These calculated values have been blurred a little, so none is exact

Task: estimate the approximate HSE06 result for a V_Hf vacancy beside Zr substituting for Hf in monoclinic HfO2 (remark: Zr_Hf–v_Hf(-4) may not be converged; v_Hf(-4) may not be converged).
Answer: binding energy (positive if they attract) (Zr_Hf(0) + v_Hf(-4) → Zr_Hf–v_Hf(-4)) 0.48 eV

Task: estimate the approximate HSE06 result for the first-neighbour pair formed by one C atom in place of a host Si atom and the O-on-C substitution in 4H-SiC [P63mc].
Answer: binding energy (positive if they attract) (C_Si(0) + O_C(+2) → C_Si–O_C(+2)) 1.61 eV

Q: What does approximate HSE06 give for the nearest-neighbour pair of substitutional W on the Hf site and N at a site normally held by O in Hf0.5Zr0.5O2 in hafnia's polar orthorhombic form, with Hf and Zr in alternate (001) planes (remark: the host may rearrange around N_O–W_Hf(+7); N_O–W_Hf(+7) may not be converged; the host may rearrange around N_O(+7); N_O(+7) may not be converged; a level of N_O–W_Hf may be missing)?
A: The binding energy (Fermi level at the host's own trapped hole's level) is -1.5 eV.